# Values estimated by a neural network for known or invented materials

ML-r2SCAN run on Zn2RuRhLa6 in Fm-3m finished: bulk resistivity × electron mean free path = 18 ×10⁻¹⁶ Ω m²
ML-r2SCAN run on SrCu2Zn4 in P42/mnm finished: C44 = 37 GPa
ML-r²SCAN+U run on MnNa2I4 in Pbam, 300 K finished: phonon thermal conductivity = 0.6 W/mK
ML-r²SCAN+rVV10 run on In2SrBa2Se6 in C2/m finished: phonon zero-point energy EZP = 21 meV per atom
ML-r²SCAN+rVV10 and r²SCAN run on NH4GdAsO4F in Cc finished: electron Fröhlich coupling constant = 3.4
ML-r2SCAN run on Mn3RuV4 in P4/mmm finished: C33 = 239 GPa
ML-HSE06 run on KSc5S8 in C2/m finished: estimated minimum vertical gap between the valence and conduction bands = 2.7 eV
ML-r2SCAN run on RhPd2Zr8 in C2/m finished: lowest plasmon excitation energy = 14 eV